Read every value below as a machine-learned estimate of what the stated method would give, not as a calculation or measurement. Some random noise has been added.

In the case of Te at a site normally held by Si in the interfacial region of YSi (CrB type)/SiGe(001) (remark: an idealized interface), the dopant segregation energy (best interface site relative to the semiconductor interior, negative if the interface is preferred) from ML-estimated r²SCAN is -2.58 eV.
If you need the dopant segregation energy (best interface site relative to the semiconductor interior, negative if the interface is preferred) for a substitutional Te atom at the boundary between SiGe(110) and a film of Ca (fcc) (remark: an idealized interface), ML-estimated r²SCAN gives -2.4 eV.
Within ML-estimated r²SCAN, the relaxed adhesion energy (work per area to split the interface, minimized over which surface keeps the impurity) for the Pt(001)/RuO₂(110) stack with 3.1e14 atoms/cm² of N between the layers (remark: not checked against measurements) comes to 1.03 J m-2.
According to ML-estimated HSE06, the E<sub>bind</sub> (neutral defects, energy released on pairing) for a complex of a vacant P site and Pt at an interstitial site in 3C-gallium phosphide equals 3.9 eV.
For the segregation energy (energy change on moving the dopant from inside the semiconductor to its most stable interface site) of the F interstitial at the VSi₂/SiGe(001) interface (remark: an idealized interface), ML-estimated r²SCAN yields -1.7 eV.
Note that the ML-estimated r²SCAN segregation energy (negative when the best interface site is more stable than a site inside the semiconductor) for an interface between a-Ti₀.₈Si₀.₂O₂ and SiGe(001) containing W at an interstitial site (remark: an idealized interface; a learned potential made the glass) is -0.93 eV.
For a system consisting of S on a host lattice site located at the Si(001)/PdGe boundary (remark: an idealized interface), the ML-estimated r²SCAN segregation energy (negative when the best interface site is more stable than a site inside the semiconductor) is -2.2 eV.
For the segregation energy (minimum dopant energy over interface sites minus its energy within the semiconductor) for the B interstitial at the junction of Bi (arsenic type) and SiGe(001) (remark: an idealized interface), the ML-estimated r²SCAN value is -2.3 eV.
With the ML-estimated HSE06 functional, the binding energy of the complex (neutral defects, positive means attraction) for Au on Ge's site next to In on Ge's site in zinc-blende SiGe (F-43m, an ordered alloy) works out to about 0.4 eV.
We report the ML-estimated r²SCAN+rVV10 work of separation (relaxed separated slabs minus the joined interface, per unit area, with the impurity on its preferred side) for NiAl(110)/N-terminated Ta₂N(-12-11) with 6.9e14 atoms/cm² of B between film and substrate (remark: this method has passed no lab check, and failed one on pairs that react) as 3.42 J m-2.
Evaluating the interstitial trapping energy (energy before capture minus energy after, neutral charge states throughout) for the defect in germanium made by adding an extra Ag atom between lattice sites to a complex of one vacancy and four C on adjoining lattice sites with ML-estimated HSE06 gives 3.48 eV.
The ML-estimated r²SCAN result for the relaxed interfacial work of separation of the La(111)/TaC(110) boundary decorated with 5.9 atoms of S per square nanometre (remark: not checked against measurements) is about 3.5 J m-2.
The short answer is that the ML-estimated HSE06 interstitial trapping energy for Si containing the B interstitial attached to a vacancy decorated with one Al on adjacent substitutional sites (remark: all defects neutral) is 6.2 eV.
What does ML-estimated r²SCAN give for the interfacial dopant segregation energy of one Cl atom in an interstitial position at the a-Hf₂La₂O₇/Si(001) interface (remark: an idealized interface; a learned potential made the glass)? -3.6 eV.
The table lists the ML-estimated r²SCAN relaxed separation work for TiN(001) on TaSi₂(10-11) with Al at an areal density of 10.8 nm^-2 where the two meet (remark: not checked against measurements) as 0.79 J m-2.
